CaRhSn (Pnma), (1 0 0) facet | ML-r2SCAN+rVV10 | work function: 2.72 eV
hexagonal MoSe2 (0001) covered by orthorhombic ScSi (111) | ML-r2SCAN+rVV10 with HSE06 band edges (remark: this method failed a lab check) | electron barrier: 0.39 eV
ScRh3 on Si(111) | ML-r2SCAN | interface energy: -1.80 J/m²
Cu8Ag23O6F22 (I-4m2) | ML-r2SCAN | plasma frequency: 1.01 eV